Within ML-r2SCAN, β-Ga2O3 (001) covered by LaSe is found to have a specific interfacial energy of -1.9 J m⁻².

Within ML-r2SCAN, F-terminated diamond (100) covered by Pd2Ga is found to have a specific interfacial energy of -2.8 J m⁻².

BP (001) covered by AuCu was studied in ML-r2SCAN, where its specific interfacial energy equals 1.0 J m⁻².

6H-SiC (000-1) covered by CaSi2 was studied in ML-r2SCAN, where its specific interfacial energy equals 1.5 J m⁻².

Within ML-r2SCAN, AlP (110) covered by PdGa5 is found to have a specific interfacial energy of 0.7 J m⁻².

Within ML-r2SCAN, ZrGa on InAlAs2(001) is found to have a specific interfacial energy of -0.1 J m⁻².

GaN (10-10) covered by YPb3 was studied in ML-r2SCAN, where its specific interfacial energy equals 0.3 J m⁻².

Within ML-r2SCAN, N-terminated diamond (100) covered by ZrPd3 is found to have a specific interfacial energy of 3.5 J m⁻².

diamond (110) covered by LaRu2 was studied in ML-r2SCAN, where its specific interfacial energy equals 3.4 J m⁻².

Within ML-r2SCAN, InGaAs2 (110) covered by Cu2Sb is found to have a specific interfacial energy of 0.6 J m⁻².

BAs (001) covered by YC2 was studied in ML-r2SCAN, where its specific interfacial energy equals -0.1 J m⁻².

Within ML-r2SCAN, AlGaN2 (000-1) covered by RhTe2 is found to have a specific interfacial energy of 2.0 J m⁻².

Within ML-r2SCAN, Si (100) covered by TiZn2 is found to have a specific interfacial energy of 0.6 J m⁻².

6H-SiC (0001) covered by Pd2Ga was studied in ML-r2SCAN, where its specific interfacial energy equals 1.5 J m⁻².

α-Ga2O3 (0001) covered by Ir was studied in ML-r2SCAN, where its specific interfacial energy equals 2.6 J m⁻².

Within ML-r2SCAN, Si (111) covered by Ti3Au is found to have a specific interfacial energy of -0.1 J m⁻².

Within ML-r2SCAN, SiGe (100) covered by PtGe is found to have a specific interfacial energy of 0.5 J m⁻².

Within ML-r2SCAN, AlGaN2 (10-10) covered by HfRh3 is found to have a specific interfacial energy of 1.6 J m⁻².

3C-SiC (110) covered by Er3Si5 was studied in ML-r2SCAN, where its specific interfacial energy equals 1.8 J m⁻².

Within ML-r2SCAN, InP (110) covered by NbPtSi is found to have a specific interfacial energy of 1.1 J m⁻².

Within ML-r2SCAN, CdTe (001) covered by Dy is found to have a specific interfacial energy of -1.9 J m⁻².

Within ML-r2SCAN, c-BN (001) covered by Pt2Si is found to have a specific interfacial energy of 4.2 J m⁻².

c-BN (110) covered by ScNi was studied in ML-r2SCAN, where its specific interfacial energy equals 2.5 J m⁻².

ZnTe (001) covered by WRh3 was studied in ML-r2SCAN, where its specific interfacial energy equals 1.1 J m⁻².